Estimates, from a fitted model

For each compound: ML-estimated characteristic Debye temperature [K]; ML-estimated energy of formation [eV/atom]
Li2PtGe3: 305, -0.47
Lu₃Cd₁₀Ga₁₂Au₉: 215, -0.33
SrV₂Mn₁₀: 361, -0.08
PtHoS: 243, -1.5
Zr₃Ga₂N: 404, -1.1
EuRh₁.₉₆Ni₀.₀₄: 226, -0.53
SrY₂NiO₅: 420, -3.1
LaPAsO: 301, -2.0
GdAuSi: 262, -0.8
CaKGdTe₃: 177, -1.6
SrCa₂As₂: 267, -1.3
TaGa₂Ni₅ (I4/mmm): 319, -0.38
Mo0.9W0.1: 443, -0.02
ZrP₃: 465, -0.8
NaGd(CO₃)₂: 427, -2.4
CsMg3I6Br: 123, -1.4
SrIn₃Ag₅Te₂S₆: 183, -0.61
TmFeB: 344, -0.44
Zn₈Ni₅: 375, -0.25
SrNi₁.₉₇Al₀.₁Si₁.₉: 359, -0.57
TmAsO: 284, -2.5
GaCo₃: 368, -0.17
V₀.₉₁Cr₀.₀₉ (Im3̄m): 405, -0.02
NbZrTa: 195, -0.05
LaV₂Pd₅: 266, -0.45
BaAs₀.₀₄Pt₁.₉₆Bi₂ (P2₁/m): 139, -0.68
Mn₂GeC: 457, -0.14
VH₂Mn₂CO₇: 414, -1.8
SmRu2Sn2: 246, -0.49
SrMg2As2: 346, -1.1
CMn2: 530, -0.11
Zr₃Ta₇: 187, -0.04